Estimates, from a fitted model

Columns: ML-estimated stiffness coefficient C44 [GPa]; ML-estimated energy of formation [eV/atom]
In3Mn2Na2As5, 16.2 -0.41
Ca2.7Sr0.3W2O9, 43.8 -2.88
Ti0.75F0.25, 72 -1.32
Rb0.88Cs0.12PH2Se4, 8.1 -0.45
HfLi0.893Pd0.047, 33.6 -0.04
FeAs7O13, 16.4 -1.38
Hf(SO4)2 (hafnium disulfate), 53 -2.14
Ni0.7Rh0.3 (Fm-3m, No. 225), 125 0.00
Ca2O, 11.7 -2.14
Al1.6Ti0.4, 71 -0.31
Cd2SrF6, 25.9 -3.01
PdTa2, 87 -0.22
LiBrO3, 18.0 -0.74
Fm-3m Cr0.72Cu0.28, 88 0.11
NiIn6Mg6Y4, 37.7 -0.44
FeCu3, 79 0.08